Machine-learning estimates, not calculations

Calculations on scandium incorporated on the aluminum sublattice next to zirconium incorporated on the aluminum sublattice in sapphire (alumina) with ML-predicted DFT-HSE06 yield a pair binding energy (energy cost of separating the pair) for (Sc_Al-Zr_Al)′ formed from Sc_Al^× + Zr_Al′ of 1.01 eV.

Calculations on B on Zr's site next to Zr on O's site in monoclinic ZrO2 (space group P21/c) with ML-estimated DFT-HSE06 yield a pair binding energy (energy cost of separating the pair) for (B_Zr-Zr_O)^• formed from B_Zr′ + Zr_O^•• of 3.58 eV.

With estimated DFT-HSE06, we obtain for Al on Ge's site next to interstitial C in diamond-cubic Ge (space group Fd-3m) a pair binding energy (energy cost of separating the pair) for (Al_Ge-C_i)^× formed from Al_Ge′ + C_i^• of 0.9 eV.

Calculations on lithium incorporated on the boron sublattice next to titanium incorporated on the boron sublattice in h-boron nitride with ML-DFT-HSE06 yield a pair binding energy (energy cost of separating the pair) for (Li_B-Ti_B)^• formed from Li_B^× + Ti_B^• of 1.65 eV.

With ML-predicted DFT-HSE06, we obtain for hydrogen at an interstitial site next to lithium at an interstitial site in wurtzite zinc oxide (space group P63mc) a pair binding energy (energy cost of separating the pair) for (H_i-Li_i)^•• formed from H_i^• + Li_i^• of -0.34 eV.

Calculations on hafnium incorporated on the cadmium sublattice next to niobium incorporated on the cadmium sublattice in cubic cadmium telluride with surrogate DFT-HSE06 yield a pair binding energy (energy cost of separating the pair) for (Hf_Cd-Nb_Cd)^•• formed from Hf_Cd^•• + Nb_Cd^× of 0.12 eV.

With ML-predicted DFT-HSE06, we obtain for B on Mo's site next to Se on S's site in 2H-MoS2 (space group P63/mmc) a pair binding energy (energy cost of separating the pair) for neutral pair from neutral constituents of 0.21 eV.

Calculations on beryllium incorporated on the gallium sublattice next to fluorine at an interstitial site in zinc blende gallium arsenide with estimated DFT-HSE06 yield a pair binding energy (energy cost of separating the pair) for (Be_Ga-F_i)′′ formed from Be_Ga′ + F_i′ of -0.3 eV.

With ML-DFT-HSE06, we obtain for a substitutional fluorine atom next to a substitutional selenium atom in diamond cubic silicon (space group Fd-3m) a pair binding energy (energy cost of separating the pair) for (F_Si-Se_Si)^× formed from F_Si^× + Se_Si^× of 2.7 eV.

Calculations on Te on O's site next to interstitial O in monoclinic HfO2 (space group P21/c) with surrogate DFT-HSE06 yield a pair binding energy (energy cost of separating the pair) for neutral pair from neutral constituents of 2.15 eV.

Calculations on phosphorus incorporated on the oxygen sublattice next to fluorine at an interstitial site in alpha-quartz silica (space group P3221) with estimated DFT-HSE06 yield a pair binding energy (energy cost of separating the pair) for (P_O-F_i)^• formed from P_O^• + F_i^× of 3.94 eV.

Calculations on F on O's site next to Sr on Y's site in cubic Y2O3 (space group Ia-3) with ML-predicted DFT-HSE06 yield a pair binding energy (energy cost of separating the pair) for (F_O-Sr_Y)^× formed from F_O^• + Sr_Y′ of 0.56 eV.

Calculations on beryllium incorporated on the aluminum sublattice next to strontium incorporated on the aluminum sublattice in wurtzite aluminum nitride with ML-predicted DFT-HSE06 yield a pair binding energy (energy cost of separating the pair) for Fermi energy at the valence band edge of 1.02 eV.

Calculations on hafnium incorporated on the strontium sublattice next to scandium incorporated on the titanium sublattice in tetragonal strontium titanate (space group I4/mcm) with ML-estimated DFT-HSE06 yield a pair binding energy (energy cost of separating the pair) for Fermi level at the host's own trapped hole's level of 0.08 eV.

Calculations on lanthanum incorporated on the silicon sublattice next to beryllium at an interstitial site in beta-silicon nitride with ML-predicted DFT-HSE06 yield a pair binding energy (energy cost of separating the pair) for (La_Si-Be_i)′ formed from La_Si′ + Be_i^× of 0.59 eV.

With estimated DFT-HSE06, we obtain for B on Sc's site next to Sb on Sc's site in cubic Sc2O3 (space group Ia-3) a pair binding energy (energy cost of separating the pair) for (B_Sc-Sb_Sc)′′′′ formed from B_Sc′′ + Sb_Sc′′ of 0.42 eV.